# Approximate values from a learned model for real and hypothetical materials (not simulated directly)

| Compound | Space group | Functional | Largest principal value of ωp [eV] |
|---|---|---|---|
| IrNiAsO6 | P4/mmm, no. 123 | ML-r2SCAN meta-GGA | 0.76 |
| GaCaTeO5 | C2/c, no. 15 | ML-r²SCAN+U | 2.82 |